Estimated by a model fitted to DFT

| Compound | Method | Remark | Work of separation W_sep [J/m2] |
|---|---|---|---|
| film of hexagonal Re(0001) on tetragonal BiOCl(001) | estimated r2SCAN+rVV10 | this method failed a lab check: work of separation | 0.47 |
| film of tetragonal Hf2Ge(101) on hexagonal Zr2InN(0001) | estimated r2SCAN+rVV10 | - | 3.2 |
| film of hexagonal LiPd(10-11) on rhombohedral MgCN2(11-20) | estimated r2SCAN+rVV10 | this method failed a lab check: work of separation | 0.85 |
| film of cubic Ir(111) on hexagonal Be(0001) | estimated r2SCAN+rVV10 | - | 5.24 |